ML-DFT-HSE06 predicts that the W_Ta defect in AlTaO4 in No. 60 (remark: further charges may be stable) has an acceptor ionization energy (0/−) of 4.00 eV. ML-DFT-HSE06 predicts that Ba on Rb's site in Rb4Sn2Te7 in C2/c (remark: further charges may be stable) has a transition level ε(+/0) measured from the VBM of 1.50 eV. ML-DFT-r2SCAN gives the V_Ge^× defect in Zr11Ge10 in No. 139 (Ge-rich limit) a formation enthalpy of 1.74 eV. ML-r²SCAN+rVV10 gives Ga3SbAs2 in No. 9 (temperature: 300) a direction-averaged phonon thermal conductivity of the isotopically pure crystal at 300 K from the Boltzmann transport equation with r2SCAN of 23.0 W/m·K. ML-DFT-r2SCAN gives Mg and Zr on each other's sites in MgZrO3 in I4/mcm (charge: 0) an antisite pair formation energy (nearby sites) of 0.69 eV. ML-r²SCAN+rVV10 predicts that CaGa2S4 in No. 66 has an enthalpy of formation of -1.33 eV per atom. an ML model of a dielectric-dependent hybrid with spin–orbit coupling predicts that Sr0.5Ca0.5TiO3/LaAlO3 on SrTiO3(001) (remark: this method failed a lab check) has a barrier height for holes going from Sr0.5Ca0.5TiO3 to LaAlO3 of 0.17 eV. ML-DFT-r2SCAN predicts that a Ta3W gate electrode on a-Al2O3 (remark: a learned potential made the glass) has an unrelaxed work of adhesion of 3.08 J/m2. ML-DFT-r2SCAN predicts that Li6BeI8 in No. 225 has an enthalpy of formation of -1.19 eV per atom. ML-DFT-r2SCAN gives GeTaS4 in No. 121 a bulk elastic modulus of 26.1 GPa. ML-DFT-HSE06 predicts that SrGdScO4 in No. 62 has an optical dielectric constant of 3.89. ML-r²SCAN+rVV10 gives N in P63/mmc (at 300 K) a κ_lat without phonon-isotope scattering of 15.2 W/m·K. ML-r²SCAN+rVV10 predicts that BaGa2GeTe5 in No. 7 (remark: without LO-TO splitting) has a highest Γ-point phonon frequency of 243 cm⁻¹. ML-rev-vdW-DF2 gives PrHCl2 in No. 194 an enthalpy of formation of -1.93 eV per atom. an ML model of the study of adsorption in HSE06 (starting from r²SCAN's structures) gives the ordered Bi2Se0.5S2.5(3 0 -1) surface in No. 11 a CO adsorption energy (HSE06) of -0.06 eV. ML-DFT-r2SCAN gives Cs2SnGe3O9 in No. 176 an effective mass of electrons of 0.39 m₀.